compound & space group & system & functional & remark & result \\
\hline
Pd₃SeBi & P2₁/m & (001) facet & ML-DFT-PBEsol & - & surface energy 0.6 J/m^2 \\
CsLaSiSe₄ & P2₁ & - & ML-r²SCAN+rVV10 & without LO-TO splitting & ω_max(Γ) 453 cm-1 \\
La₀.₄₁Si₀.₃₄Hf₀.₁₅Ti₀.₁O₁.₇₉ glass & - & - & ML-DFT (r2SCAN) & a learned potential made the glass & low-frequency dielectric constant 16 \\
CdMn₂O₈ & P3̄m1 & - & ML-r²SCAN+rVV10 & - & predicted VBM–CBM gap 2.0 eV \\